Rough figures, taken from calculations and perturbed at random.

As for Cd in place of Ga or In at the interface of In0.5Ga0.5P on GaAs(001) (1.56×10¹⁴ per cm²), the E_rel (Ga site, In0.5Ga0.5P interior, main interface site = 0) with approximate r²SCAN comes out at about 0.2 eV.
Evaluating the migration barrier within the (0 0 1) plane for molybdenum diffusing interstitially in wurtzite gallium(III) nitride (P63mc, no. 186, q = +3, unpaired electrons: 3) (remark: If the spin changes on the way, to 1 unpaired electrons, the barrier in r2SCAN could be as low as 1.70 eV; If the spin changes on the way, to 1 unpaired electrons, the barrier in HSE06 could be as low as 1.93 eV) with approximate HSE06 gives about 1.9 eV.
Turning to Sb on Si's site next to interstitial F in diamond cubic Si (Fd-3m), the approximate r²SCAN binding energy (positive = bound) for Sb_Si[+1] + F_i[+1] ⇌ (Sb_Si-F_i)[+2] amounts to -0.44 eV.
Our approximate r2SCAN (VASP, relaxed) estimate of the energy of segregation from the bulk for Sb for Si in the film (site 10, with 4 Ti and 2 Si as neighbours) at a contact of amorphous Ti0.50Si0.50 on Si, sample 18 is -0.70 eV.
In approximate r²SCAN, the relative energy of the most stable configuration found at 4.65 Å separation (q = 0, closest pair set to zero) associated with the complex formed by nitrogen incorporated on the oxygen sublattice and silicon incorporated on the scandium sublattice in cubic scandium(III) oxide (Ia-3, no. 206) is about 0.65 eV.
The approximate r²SCAN prediction for the relative energy of the most stable configuration found at 4.71 Å separation (q = 0, closest pair set to zero) of In on Ge's site next to N on Ge's site in diamond-cubic Ge (Fd-3m) is 1.3 eV.
Within approximate r²SCAN, the interface segregation energy E_seg with respect to bulk Ge for Tl in place of Ge at the interface of GaAs on Ge(001) (1.55×10¹⁴ per cm²) comes to about -0.53 eV.
For the (+3/+2) triple donor level below the conduction band of the complex formed by antisite phosphorus on the indium sublattice and antisite phosphorus on the indium sublattice in zinc-blende indium(III) phosphide (F-43m, no. 216) (remark: at or just beyond a band edge in HSE06), approximate HSE06 yields about 1.28 eV.
